{"formula": "hexagonal Ti₂AlN(0001) with an orthorhombic PtGe(011) overlayer", "xc": "ML-r²SCAN+rVV10", "remark": "this method failed a lab check", "work of separation per unit area [J m⁻²]": 3.94}
{"formula": "IrNi on amorphous HfO2", "xc": "ML-r2SCAN", "remark": "a learned potential made the glass", "ideal work of separation with unrelaxed surfaces [J m⁻²]": 2.08}
{"formula": "Bi3AsO6", "sg": "R-3", "case": "(21-34) surface", "xc": "ML-r²SCAN+U", "E_surf [J m⁻²]": 0.26}
{"formula": "palladium", "sg": "P6₃/mmc", "case": "dilute Ir impurity", "xc": "ML-r2SCAN", "solution energy relative to the elemental solute [eV]": 0.34}
{"formula": "C₂TaW", "sg": "Pnma", "case": "(100) surface plane", "xc": "ML-r2SCAN", "work function [eV]": 4.47}
{"formula": "Zr3SnGe4O12", "sg": "Pm", "xc": "ML-HSE06", "enthalpy of formation [eV per atom]": -2.27}
{"formula": "strontium tantalum oxynitride", "sg": "I4/mcm", "xc": "ML-r2SCAN", "electron band mass [mₑ]": 0.39}
{"formula": "AgPb2Br5", "sg": "C2/c", "case": "(11-1) surface", "xc": "ML-r2SCAN", "E_surf [J m⁻²]": 0.17}
{"formula": "Ti5Ge3 on AlGaN2(000-1)", "xc": "ML-r²SCAN with HSE06 band edges", "remark": "this method failed a lab check", "Schottky barrier to the conduction band [eV]": 1.84}
{"formula": "Co₈ScZr₃", "sg": "R3m", "case": "Zr diffusion via vacancies, path: the easiest", "xc": "ML-r²SCAN on a learned potential's paths", "activation energy for migration [eV]": 1.17}
{"formula": "Ba₂C₄Pd", "sg": "I4/mmm", "case": "(001) surface plane, from the bulk band edges", "xc": "ML-HSE06", "VBM depth below vacuum [eV]": 3.20}
{"formula": "AgGa₅S₈", "sg": "F4̄3m", "case": "V(S)", "xc": "ML-DD-RSH-CAM", "remark": "further charges may be stable", "(+/0) defect level above the top of the valence band [eV]": 1.30}
{"formula": "CuNiS₃Sb", "sg": "P2₁2₁2₁", "case": "P(S), under the most favorable growth conditions for the defect", "xc": "ML-r²SCAN with HSE06 band edges", "remark": "further charges may be stable", "energy of defect formation with the Fermi level at the gap centre [eV]": 1.09}
{"formula": "Tl(0001) on NiSi(210) (MnP structure)", "xc": "ML-r²SCAN+rVV10", "remark": "this method failed a lab check", "interface separation energy [J m⁻²]": 1.49}
{"formula": "ClO₄Sr₂V", "sg": "Pbcm", "case": "(010) surface plane", "xc": "ML-r2SCAN", "E_surf [J m⁻²]": 0.53}
{"formula": "Li2HfMoO6", "sg": "C2", "case": "Mo on Li's site, in the growth that favours it most", "xc": "ML-r²SCAN with HSE06 band edges", "remark": "further charges may be stable", "energy of defect formation with the Fermi level at the gap centre [eV]": -1.66}